Neural-network predictions for real and hypothetical materials (not simulated directly).

ML-r2SCAN+rVV10 run on Pnma Pt2Ge3(100) on P-4m2 CdZnTe2(100) [zincblende (110)] (remark: this method failed a lab check) finished: separation work = 1.09 J/m²
ML-r2SCAN+rVV10 run on ZnSe(110) [F-43m] with an AlN(10-10) [P6_3mc] overlayer (remark: this method failed a lab check) finished: separation work = 0.98 J/m²
ML-r2SCAN+rVV10 run on I4/mmm In(110) on Im-3m Cr(100) (remark: this method failed a lab check) finished: separation work = 2.18 J/m²
ML-r2SCAN+rVV10 run on TiO2(100) [P4_2/mnm] with a TiSi2(010) [Fddd] overlayer (remark: this method failed a lab check) finished: separation work = 1.40 J/m²
ML-r2SCAN+rVV10 run on BaAgSb(10-10) [P6_3/mmc] with a Cu(110) [Fm-3m] overlayer (remark: this method failed a lab check) finished: separation work = 1.47 J/m²
ML-r2SCAN+rVV10 run on I41/amd Sn(110) on P-31c Ti6O(0001) (remark: this method failed a lab check) finished: separation work = 3.06 J/m²
ML-r2SCAN+rVV10 run on BN(0001) [P6_3/mmc] with a TaC(100) [Fm-3m] overlayer (remark: this method failed a lab check) finished: separation work = 0.49 J/m²
ML-r2SCAN+rVV10 run on Fd-3m C(111) on P2/c InTaO4(010) (remark: this method failed a lab check) finished: separation work = 2.75 J/m²
ML-r2SCAN+rVV10 run on RbLuO2(10-14) [R-3m] with an YSi2(11-20) [P6/mmm] overlayer (remark: this method failed a lab check) finished: separation work = 0.93 J/m²
ML-r2SCAN+rVV10 run on MgIn2S4(100) [Fd-3m] with a Ta3S2(010) [Aem2] overlayer (remark: this method failed a lab check) finished: separation work = 0.32 J/m²
ML-r2SCAN+rVV10 run on Al2O3(100) [C2/m] with a LaS(100) [Fm-3m] overlayer (remark: this method failed a lab check) finished: separation work = 0.52 J/m²
ML-r2SCAN+rVV10 run on Cr(110) [Im-3m] with a LaYO3(001) [Pnma] overlayer (remark: this method failed a lab check) finished: separation work = 2.65 J/m²
ML-r2SCAN+rVV10 run on P-3m1 HfSe2(0001) on Pna21 MgGeN2(100) (remark: this method failed a lab check) finished: separation work = 0.39 J/m²
ML-r2SCAN+rVV10 run on Fm-3m HoAs(100) on Cmce Ba5Sb4(100) (remark: this method failed a lab check) finished: separation work = 0.79 J/m²
ML-r2SCAN+rVV10 run on Ca2Si(001) [Pnma] with a TaB2(0001) [P6/mmm] overlayer (remark: this method failed a lab check) finished: separation work = 2.67 J/m²
ML-r2SCAN+rVV10 run on WO3(001) [P4/nmm] with a HoAs(100) [Fm-3m] overlayer (remark: this method failed a lab check) finished: separation work = 0.97 J/m²
ML-r2SCAN+rVV10 run on CuPN2(110) [I-42d] with a BaTe(100) [Fm-3m] overlayer, coincidence cell 3 (remark: this method failed a lab check) finished: separation work = 0.84 J/m²
ML-r2SCAN+rVV10 run on Ca2V2O7(100) [P-1] with a TaSi2(10-10) [P6_422] overlayer (remark: this method failed a lab check) finished: separation work = 1.62 J/m²
ML-r2SCAN+rVV10 run on Fm-3m CoSi2(110) on Fm-3m CaO(100) (remark: this method failed a lab check) finished: separation work = 0.90 J/m²
ML-r2SCAN+rVV10 run on ZnS(100) [F-43m] with a Cs2O(0001) [R-3m] overlayer (remark: this method failed a lab check) finished: separation work = 0.32 J/m²
ML-r2SCAN+rVV10 run on La2O2Se(0001) [P-3m1] with a Mo2GaC(0001) [P6_3/mmc] overlayer (remark: this method failed a lab check) finished: separation work = 1.92 J/m²
ML-r2SCAN+rVV10 run on Mg3NF3(100) [Pm-3m] with a CaS(100) [Fm-3m] overlayer (remark: this method failed a lab check) finished: separation work = 0.87 J/m²
ML-r2SCAN+rVV10 run on Ag3PS4(010) [Pmn2_1] with a NaCl(110) [Fm-3m] overlayer (remark: this method failed a lab check) finished: separation work = 0.37 J/m²
ML-r2SCAN+rVV10 run on P63/mmc Hf(0001) on Fm-3m BaO(100) (remark: this method failed a lab check) finished: separation work = 1.50 J/m²
ML-r2SCAN+rVV10 run on R-3m As(0001) on I-42m Zr3GeO8(001) (remark: this method failed a lab check) finished: separation work = 0.36 J/m²
ML-r2SCAN+rVV10 run on BeO(11-20) [P6_3mc] with a Ta(100) [Im-3m] overlayer (remark: this method failed a lab check) finished: separation work = 1.24 J/m²
ML-r2SCAN+rVV10 run on TlAlF4(001) [P4/mmm] with a ZnF2(100) [P4_2/mnm] overlayer (remark: this method failed a lab check) finished: separation work = 0.17 J/m²
ML-r2SCAN+rVV10 run on TeO2(100) [P4_12_12] with a Tm(0001) [P6_3/mmc] overlayer (remark: this method failed a lab check) finished: separation work = 6.28 J/m²
ML-r2SCAN+rVV10 run on P63/mmc Sm(0001) on R-3m PdCoO2(01-12) (remark: this method failed a lab check) finished: separation work = 3.81 J/m²
ML-r2SCAN+rVV10 run on As2Se3(001) [C2/m] with a LuS(100) [Fm-3m] overlayer (remark: this method failed a lab check) finished: separation work = 1.65 J/m²
ML-r2SCAN+rVV10 run on Pm-3n V3Sb(111) on Fm-3m UN2(111) (remark: this method failed a lab check) finished: separation work = 4.09 J/m²
ML-r2SCAN+rVV10 run on R-3m Ba2NF(10-14) on P41212 SiO2(100) (remark: this method failed a lab check) finished: separation work = 2.61 J/m²